# Surrogate-model predictions

K(110) on Ta2O5(110) (B-type pentoxide structure) was studied in ML-r2SCAN+rVV10 with HSE06 band edges, where its electron barrier height equals 0.61 eV.
Within ML-r2SCAN+rVV10 with HSE06 band edges, the Cu₃Au (111)/Ca-terminated CaTiO₃ (010) interface is found to have an electron barrier height of 1.29 eV.
the Na (110)/BaO-terminated BaZrO₃ (001) interface was studied in ML-r2SCAN+rVV10 with HSE06 band edges, where its electron barrier height equals 0.89 eV.
Within ML-r2SCAN+rVV10 with HSE06 band edges, the Ru (0001)/MgCO₃ (101̄4) interface is found to have an electron barrier height of 2.67 eV.
Within ML-r2SCAN+rVV10 with HSE06 band edges, Rh(111) on Na2O(110) (antifluorite structure) is found to have an electron barrier height of 1.14 eV.
Within ML-r2SCAN+rVV10 with HSE06 band edges, the K (110)/Li₃PO₄ (010) interface is found to have an electron barrier height of 2.44 eV.
Within ML-r2SCAN+rVV10 with HSE06 band edges, the Pd (001)/KCl (110) interface is found to have an electron barrier height of 2.85 eV.
the Ta (110)/BeO (112̄0) interface was studied in ML-r2SCAN+rVV10 with HSE06 band edges, where its electron barrier height equals 4.77 eV.
the Pd (111)/Ta₂O₅ (110) interface was studied in ML-r2SCAN+rVV10 with HSE06 band edges, where its electron barrier height equals 2.46 eV.
the Ni (001)/Ta₂O₅ (100) interface was studied in ML-r2SCAN+rVV10 with HSE06 band edges, where its electron barrier height equals 0.99 eV.
Within ML-r2SCAN+rVV10 with HSE06 band edges, Tl(0001) on BaSO4(001) (baryte structure) is found to have an electron barrier height of 3.57 eV.
Within ML-r2SCAN+rVV10 with HSE06 band edges, the Os (0001)/LaScO₃ (010) interface is found to have an electron barrier height of 3.13 eV.
Within ML-r2SCAN+rVV10 with HSE06 band edges, the Ir (111)/corundum-structured Ga₂O₃ (011̄2) interface is found to have an electron barrier height of 1.70 eV.
Within ML-r2SCAN+rVV10 with HSE06 band edges, the Pd (111)/baddeleyite-structured HfO₂ (001) interface is found to have an electron barrier height of 2.29 eV.
Be(0001) on MgTiO3(10−14) (ilmenite structure) was studied in ML-r2SCAN+rVV10 with HSE06 band edges, where its electron barrier height equals 1.05 eV.
the Al (001)/Na₂O (110) interface was studied in ML-r2SCAN+rVV10 with HSE06 band edges, where its electron barrier height equals 0.02 eV.
the Pd (001)/LaInO₃ (010) interface was studied in ML-r2SCAN+rVV10 with HSE06 band edges, where its electron barrier height equals 2.48 eV.
the Ba (110)/YTaO₄ (010) interface was studied in ML-r2SCAN+rVV10 with HSE06 band edges, where its electron barrier height equals 0.60 eV.
Within ML-r2SCAN+rVV10 with HSE06 band edges, the Ir (001)/BaF₂ (111) interface is found to have an electron barrier height of 4.16 eV.
Within ML-r2SCAN+rVV10 with HSE06 band edges, the Zr (0001)/LaGaO₃ (120) interface is found to have an electron barrier height of 1.58 eV.
Pb(001) on Zr-ended SrZrO3(101) (orthorhombic perovskite structure) was studied in ML-r2SCAN+rVV10 with HSE06 band edges, where its electron barrier height equals 1.96 eV.
the Ti (0001)/MgSiN₂ (100) interface was studied in ML-r2SCAN+rVV10 with HSE06 band edges, where its electron barrier height equals 2.42 eV.
the Pd (001)/Li₂CO₃ (001) interface was studied in ML-r2SCAN+rVV10 with HSE06 band edges, where its electron barrier height equals 4.31 eV.
Pt(001) on SiO2(111) (α-cristobalite structure) was studied in ML-r2SCAN+rVV10 with HSE06 band edges, where its electron barrier height equals 5.37 eV.